Estimates, from a fitted model

Importantly, the ML-estimated coefficient of linear thermal expansion of Nb2.57Mn0.43 is 5.6 10⁻⁶/K.
Importantly, the ML-estimated coefficient of linear thermal expansion of Na2Ge5O11 is 10 10⁻⁶/K.